Rough figures, taken from calculations and perturbed at random

{"formula": "beta-trisilicon tetranitride", "case": "C_Si-C_Si associate", "xc": "approximate HSE06", "trap level Et − Ev (0/-2) [eV]": 2.85}
{"formula": "orthorhombic disilicon dinitride oxide", "sg": "#36", "case": "S_i migration, q = -2", "xc": "approximate r²SCAN", "[0 0 1] migration barrier [eV]": 0.89}
{"formula": "fluorite-type calcium difluoride", "sg": "#225", "case": "Al_i migration, q = +1", "xc": "approximate HSE06", "Em (3D) [eV]": 0.95}
{"formula": "low quartz (silicon dioxide)", "case": "C_Si-F_i associate", "xc": "approximate HSE06", "remark": "some electrons of C_Si–F_i(-3) may be the host's own; C_Si–F_i(-3) may not be converged; C_Si–F_i can rearrange into a lower defect", "trap level Et − Ev (-2/-3) [eV]": 8.24}
{"formula": "zinc-blende boron nitride", "sg": "#216", "case": "Fe_i migration, q = +2", "xc": "approximate r²SCAN", "remark": "At the highest saddle the closed shell isn't the lowest electronic state", "Em (3D) [eV]": 3.12}
{"formula": "zircon (ZrSiO4)", "case": "F_O-N_O associate", "xc": "approximate HSE06", "binding energy Eb for F_O (q = +1) + N_O (q = +1) -> (F_O-N_O) (q = +2) (energy released on pairing) [eV]": -0.05}
{"formula": "4H-carborundum", "case": "B_C-S_C associate", "xc": "approximate HSE06", "trap level Et − Ev (0/-1) [eV]": 2.77}
{"formula": "magnesia", "case": "N_O-H_i associate", "xc": "approximate HSE06", "binding energy Eb for neutral defects (energy released on pairing) [eV]": 5.31}
{"formula": "β-gallia", "sg": "#12", "case": "C_O-Zn_Ga associate", "xc": "approximate HSE06", "binding energy Eb for neutral defects (energy released on pairing) [eV]": 1.58}
{"formula": "rhombohedral lanthanum aluminum oxide", "case": "N_O-H_i associate", "xc": "approximate HSE06", "trap level Et − Ev (+5/+4) [eV]": 0.29}
{"formula": "α-stannous oxide", "case": "Y_Sn-H_i associate", "xc": "approximate HSE06", "binding energy Eb for neutral defects (energy released on pairing) [eV]": 1.24}
{"formula": "monoclinic HfO2", "sg": "P21/c", "case": "Ba on Hf's site next to Sr on Hf's site", "xc": "approximate HSE06", "remark": "the host may rearrange around Ba_Hf–Sr_Hf(0)", "trap level Et − Ev (0/-2) [eV]": 1.06}